Estimates, from a fitted model

# ML-estimated highest phonon frequency [cm⁻¹]; ML-estimated formation enthalpy [eV atom⁻¹]
Cu2FeMnO4: 670 -1.4
In1.2Co0.8O3 [Ia-3, #206]: 670 -1.7
Cr0.74Sb1.26Te3: 200 -0.21
antimony sulfochloride (SbSCl): 340 -0.62
CaSi2(LuO4)2: 1000 -3.6
K2Cu(WO4)2: 980 -2.1
Pr2MoN4: 890 -1.2
KSrCo2S2O10: 1200 -2.0
Bi1.6Sb0.4Se3: 190 -0.28
Rb2NaTi0.01Ga0.99F6: 530 -3.1
Si0.58Ge0.42: 480 -0.04
Li2Mn(MoO4)2: 920 -2.2
As0.7Cr0.3O2: 940 -1.6
AlCoNd2O6: 740 -3.1
Tb2SPtO6 [P21/c]: 970 -2.5
Eu2Sr3H10: 1300 -0.65
Zn2MoO5 [C2/m, #12]: 940 -1.9
NdCrS2.7O0.3: 440 -1.8
Sm2Mn2O7: 680 -2.9
Sr2GaSiN: 640 -0.68
Si2H2Se3: 2000 -0.32
CsMgO2: 700 -2.1
Sr2Zn3Mo3O14: 940 -2.3
YAl12: 340 -0.18